Estimated by a model fitted to DFT

- Ta-terminated TaN (10−12) (tungsten carbide type) with a Sc (0001) overlayer: ML-r²SCAN+rVV10 (remark: this method has passed no lab check, and failed one on pairs that react) interface separation energy 3.41 J m⁻²
- rock salt-structured NaF (110) with a Pd (001) overlayer: ML-r²SCAN+rVV10 (remark: this method failed a lab check: a work of adhesion's change between two substrates) interface separation energy 0.7 J m⁻²
- I4/mmm Pt2Si(112) on R-3m KDyS2(10-14): ML-r²SCAN+rVV10 (remark: this method failed a lab check: work of separation) work of separation per unit area 1.06 J m⁻²
- cubic AuZn (110) deposited on orthorhombic PtSi (100): ML-r²SCAN+rVV10 work of separation per unit area 2.47 J m⁻²
- tetragonal Hf$_3$Te$_2$ (001) deposited on cubic Al (111): ML-r²SCAN+rVV10 work of separation per unit area 0.42 J m⁻²
- C-terminated tungsten carbide-structured WC (0001) with a Ti (0001) overlayer: ML-r²SCAN+rVV10 (remark: this method has passed no lab check, and failed one on pairs that react) interface separation energy 10.04 J m⁻²
- cubic YH$_2$ (111) deposited on cubic Pd$_3$Sn (111): ML-r²SCAN+rVV10 work of separation per unit area 2.19 J m⁻²
- cubic Co$_2$FeGa (100) deposited on cubic Al (100): ML-r²SCAN+rVV10 work of separation per unit area 4.83 J m⁻²
- tetragonal Ni$_3$P (110) deposited on cubic LaTe (100): ML-r²SCAN+rVV10 work of separation per unit area 1.84 J m⁻²
- orthorhombic GdAlO$_3$ (110) deposited on rhombohedral Ga$_2$O$_3$ (10-11): ML-r²SCAN+rVV10 work of separation per unit area 2.24 J m⁻²
- orthorhombic NiSi (111) deposited on orthorhombic ZrGe$_2$ (010): ML-r²SCAN+rVV10 work of separation per unit area 3.18 J m⁻²
- hexagonal SrAg$_5$ (0001) deposited on hexagonal Ti$_3$AlC$_2$ (0001): ML-r²SCAN+rVV10 work of separation per unit area 3.13 J m⁻²
- Ir(111) on Al-ended Ta2AlC(0001) (211 MAX structure): ML-r²SCAN+rVV10 (remark: this method has passed no lab check, and failed one on pairs that react) interface separation energy 5.02 J m⁻²
- cubic Fe$_3$O$_4$ (100) deposited on cubic BN (100): ML-r²SCAN+rVV10 (remark: this method failed a lab check: work of separation) work of separation per unit area 2.01 J m⁻²
- orthorhombic ZrTe$_5$ (021) deposited on cubic Au (111): ML-r²SCAN+rVV10 work of separation per unit area 0.82 J m⁻²
- Mo-terminated cubic perovskite-structured SrMoO$_3$ (001) with a Sc (0001) overlayer: ML-r²SCAN+rVV10 (remark: this method has passed no lab check, and failed one on pairs that react) interface separation energy 3.42 J m⁻²